formula  symmetry  method  remark  predicted VBM–CBM gap [eV]
Pb4Sb2Te7  P1  ML-HSE06  -  0.73
monoclinic lithium chromium chloride Li2CrCl4  C2/c  ML-HSE06  -  3.37
rhombohedral lutetium cadmium telluride Lu6CdTe7  R-3  ML-HSE06  -  0.00
Mo2OS3  R3m  ML-HSE06  -  1.38
orthorhombic barium strontium zinc sulfide BaSrZnS3  Pnma  ML-G0W0 with spin-orbit coupling  -  3.83
Zn3Tc2Ge3P14  R3  ML-GW (G0W0 from r2SCAN)  -  1.05
Be2CdGaPo2Se2  C2  an ML model of an optimally tuned hybrid with spin-orbit coupling  -  1.54
tetragonal AuRb2SbSe4  I-4  ML-HSE06  -  1.39
Pd2AuHg5Te  P-4m2  ML-HSE06  -  0.00
alpha-Li3N  -  ML-HSE06  -  1.87
monoclinic TaMgLaSrO6  P21  ML-DD-r2SCANH with spin-orbit coupling  -  6.95
monoclinic sodium lithium phosphide Na3Li3P2  P21/m  ML-HSE06  -  1.69
trigonal barium tin bromide BaSn2Br6  P-31m  ML-HSE06  -  3.32
cubic Cu3VRb3Te3Se5  P213  ML-DD-r2SCANH with spin-orbit coupling  -  1.55
MnAu2GeO4  I-42d  ML-HSE06  -  0.95
monoclinic Ho4Y4Te3Se3S8  Cc  ML-HSE06  4f levels left out  1.37
monoclinic Pb4O2SN2  C2/m  ML-HSE06  -  1.32
monoclinic cesium sodium iridium oxide Cs3NaIrO4  C2/c  ML-HSE06  -  2.46
monoclinic calcium yttrium niobium oxide Ca2YNbO6  Pc  ML-HSE06  -  5.26
monoclinic potassium hafnium fluoride KHfF5  C2/c  ML-HSE06  -  9.17
orthorhombic barium phosphide Ba11P10  Immm  ML-HSE06  -  1.07
orthorhombic SnCa5RhMgB  Imm2  ML-HSE06  -  0.00
rhombohedral lead cobalt fluoride PbCo6F14  R-3  ML-HSE06  -  4.55
Cr3BiAsPt3Pb3O21  P-1  ML-HSE06  -  1.15
tetragonal Cu5Ga5Sc4ThHf  P4mm  ML-HSE06  -  0.00
monoclinic Rb3H3P2O8  C2/m  ML-HSE06  -  6.86
EuHfS3  R-3c  ML-HSE06  -  1.21
rhombohedral KCs2As3O9  R3  ML-DD-r2SCANH with spin-orbit coupling  -  7.98
BaY2F8  P-1  ML-HSE06  -  9.60
orthorhombic Ni2MnIn2 intermetallic  Cmmm  ML-HSE06  -  0.00
tetragonal rubidium lithium mercury sulfide RbLiHgS2  I-4m2  ML-HSE06  -  2.02
monoclinic Al2P2S6  Pc  ML-HSE06  -  2.66